Surrogate-model predictions for materials that may not exist.

At the ML-r2SCAN shifted to the HSE06 gap level, K2InRhS4 (space group P-3m1) shows a n<sub>o</sub>(589 nm) of 3.0. At the ML-r2SCAN shifted to the HSE06 gap level, Cs<sub>7</sub>BaY<sub>2</sub>Al<sub>15</sub>O<sub>30</sub> (space group R32, No. 155) shows a n<sub>o</sub>(589 nm) of 1.7. At the ML-r2SCAN shifted to the HSE06 gap level, Ca<sub>3</sub>MgTiO<sub>6</sub> (space group R-3c, No. 167) shows a n<sub>o</sub>(589 nm) of 2.0. At the ML-r2SCAN+rVV10 shifted to the HSE06 gap level, KTlIn<sub>2</sub>Cl<sub>8</sub> (space group R-3, No. 148) shows a n<sub>o</sub>(589 nm) of 1.8. According to ML-r2SCAN+U shifted to the HSE06 gap, RbNp(BO<sub>3</sub>)<sub>2</sub> (space group R-3, No. 148) has a n<sub>o</sub>(589 nm) of 1.8. At the ML-r2SCAN+rVV10 shifted to the HSE06 gap level, Cs<sub>3</sub>In<sub>7</sub> (space group P4<sub>1</sub>, No. 76) shows a n<sub>o</sub>(589 nm) of 3.7. At the ML-r2SCAN+rVV10 shifted to the HSE06 gap level, Na2OsBr6 (space group I4/mmm) shows a n<sub>o</sub>(589 nm) of 2.3. According to ML-r2SCAN shifted to the HSE06 gap, Li<sub>5</sub>PrW<sub>4</sub>O<sub>16</sub> (space group I4<sub>1</sub>/a, No. 88) has a n<sub>o</sub>(589 nm) of 1.9. At the ML-r2SCAN shifted to the HSE06 gap level, TlScMo<sub>2</sub>O<sub>8</sub> (space group P-3m1, No. 164) shows a n<sub>o</sub>(589 nm) of 2.0. According to ML-r2SCAN shifted to the HSE06 gap with spin–orbit coupling, SrBiS2F (space group P4/nmm) has a n<sub>o</sub>(589 nm) of 3.4. At the ML-r2SCAN shifted to the HSE06 gap level, Be<sub>3</sub>CoSe<sub>4</sub> (space group I-42m, No. 121) shows a n<sub>o</sub>(589 nm) of 2.5. At the ML-r2SCAN shifted to the HSE06 gap with spin–orbit coupling level, RbAuCl<sub>2</sub> (space group R-3m, No. 166) shows a n<sub>o</sub>(589 nm) of 1.5.